Machine-learning estimates, not calculations

{"compound": "NdZn(110)/Ho2O3(110) junction", "method": "ML-predicted r2SCAN+rVV10", "remark": "this method failed a lab check: work of separation", "work of separation [J/m²]": 1.91}
{"compound": "film of Pt(111) on Sc-terminated ScB2(0001)", "method": "ML-predicted r2SCAN+rVV10", "remark": "this method has passed no lab check, and failed one on pairs that react", "work of separation [J/m²]": 5.51}
{"compound": "Na2HgO2(001)/trigonal GeO2(10-11) junction", "method": "ML-predicted r2SCAN+rVV10", "work of separation [J/m²]": 1.05}
{"compound": "Pd13Te3(100)/tetragonal BaTiO3(100) junction", "method": "ML-predicted r2SCAN+rVV10", "remark": "this method failed a lab check: work of separation", "work of separation [J/m²]": 1.33}